Every entry in this file is a machine-learned estimate of what the listed functional would return, not a calculated or measured result. Some random noise has been added.

The surrogate DFT-HSE06 value of the association energy for neutral pair from neutral constituents (positive = bound) for a vacancy of S next to interstitial Mn in 2H-MoS2 (P63/mmc) is 0.8 eV.
The surrogate DFT-HSE06 prediction for the Eb (neutral pair from neutral constituents, positive = bound) of a vacancy of Se next to Sn on W's site in 2H-WSe2 (P63/mmc) is 1.4 eV.
Within surrogate DFT-HSE06, the binding energy (isolated defects minus complex) for neutral pair from neutral constituents for a pair made of a vacancy on the O sublattice and the Ni interstitial in monoclinic Ga2O3 comes to about 2.02 eV.
Note that the surrogate DFT-HSE06 binding energy E_b (neutral defects, energy released on pairing) for sulfur substituting for nitrogen complexed with antimony substituting for nitrogen (SN–SbN) in β-trisilicon tetranitride is about -0.04 eV.
We report the surrogate DFT-HSE06 binding energy (separated minus paired, all defects neutral) for Mg occupying one W site as a nearest neighbour of Al on the W sublattice in monolayer WSe2 as 1.2 eV.
Note on a vacancy of O next to interstitial F in rutile TiO2 (P42/mnm): complex binding energy (positive means attraction) for neutral pair from neutral constituents with surrogate DFT-HSE06 is 6.15 eV.
